These calculated values have been blurred a little, so none is exact.

Approximate HSE06 predicts the segregation energy from bulk Al0.25Ga0.75N for substitutional Sc on the Al or Ga site at the Al0.25Ga0.75N/GaN(0001) heterointerface (2.85×10¹⁴ per cm²) to be 0.0 eV.
The predicted unrelaxed work of adhesion for monolayer ZrS3 on Ru(10-10) (remark: the sheet didn't stay whole), using approximate r2SCAN+rVV10, is about 4.31 J/m².
Using approximate r2SCAN, we find that the migration barrier ΔEm in all three dimensions (upper limit) for diffusion of interstitial S in fluorite-type calcium fluoride (2- charge state) (remark: r2SCAN's barrier changed by -0.87 eV from the smaller supercell to the larger, so it may not be converged in the cell's size; In r2SCAN a form with the displaced host atom further from the guest, or the host further rearranged, lies up to 0.8 eV below the lowest compact form; The lowest form's or the saddle's largest moves, in the smaller cell and then in HSE06, add up to over 0.8 Å, so HSE06's value is less sure) is 0.06 eV.
Within the approximate HSE06 + spin-orbit coupling approximation, the valence band offset ΔEv (positive if lower in the second layer) for the AlGaN (Al fraction 0.8125)–AlGaN (Al fraction 0.1875) heterointerface grown on Al0.1875Ga0.8125N(0001) (remark: this method failed a lab check: barrier for holes) takes the value -0.34 eV.
Here the energy change on moving the impurity from bulk germanium to the interface for Sn replacing Ge or Si at the interface between Ge and the Si(001) substrate (1.69×10¹⁴ per cm²) is given by approximate r2SCAN as 0.0 eV.
The value we adopt for the approximate r2SCAN (+1/0) level relative to the valence band maximum of Li in an interstitial position neighboring substitutional Be on the Ga site in monoclinic gallium oxide is about -0.02 eV.
With approximate HSE06, the association energy (neutral defects, positive = bound) for substitutional O on the P site neighboring substitutional C on the P site in zinc-blende indium phosphide (F-43m, #216) is 1.31 eV.
The table lists the approximate r2SCAN+rVV10 with HSE06 band edges Schottky barrier to the valence band for orthorhombic ZrGe2(001)/tetragonal AgGaTe2(101) (remark: this method failed a lab check: a barrier's change between two metals on one substrate) as about 0.4 eV.
